ML estimates for real and hypothetical materials.

La<sub>3</sub>Bi<sub>5</sub>O<sub>8</sub>I<sub>4</sub>F<sub>4</sub> (No. 35) by ML-r2SCAN+rVV10 -> mass density 7.54 g/cm³